Estimates, from a fitted model

Columns: ML-estimated lattice parameter a [nm]; ML-estimated volume per atom [Å^3]; ML-estimated melting point [K]; ML-estimated bulk modulus [gigapascals]
SrBe2As2 [P-3m1] | 0.397 19.05 1800 69
C₃Nb₄Si MAX phase | 0.313 12.36 2700 234
hexagonal LaNi₃S₂ [No. 191] | 0.517 15.96 1500 109
cubic InPt₂Zr [No. 225] | 0.65 17.65 1900 168
rhombohedral B₉LuNi₃ [No. 155] | 0.67 8.58 2000 222
tetragonal As₂Cu₄Y [No. 136] | 0.67 15.53 1400 99
Ba3Ni [P63/mcm] | 0.97 46.8 760 12.3
tetragonal Tb₂FeAl₄Ge₀.₆O₁.₄ [No. 139] | 0.544 16.36 1700 108
trigonal Yb₀.₇Cr₀.₃Mg₂Bi₂ [No. 164] | 0.491 28.6 1100 39.2
PbHCl [P4/nmm] | 0.457 20.4 500 27.5
hexagonal Cl₉K₃Tb₂ [No. 176] | 0.90 28.2 900 20.0
tetragonal AlBaO₄Y [No. 139] | 0.432 13.70 2000 133
tetragonal Ca₂PbPt₂ [No. 127] | 0.78 22.8 1400 77
Al3Sc0.87Ta0.13 [Pm-3m] | 0.405 17.23 1600 93
cubic As₆Au₂₀La₃ [No. 225] | 0.79 19.39 1200 108
hexagonal AuPbPt [No. 194] | 0.595 19.34 1000 122